# Learned estimates of DFT results (not calculations)

We ran ML-r²SCAN with HSE06 band edges on interstitial O in Li2Ge6O13 (C2/m) (remark: further charges may be stable) and found that its transition level ε(1+/0) measured from the VBM is 1.76 eV.

We ran ML-r²SCAN with HSE06 band edges on the tellurium self-interstitial in ordered ZnTe₀.₈₇₅S₀.₁₂₅ (F4̄3m, No. 216) (remark: further charges may be stable) and found that its transition level ε(1+/0) measured from the VBM is 0.23 eV.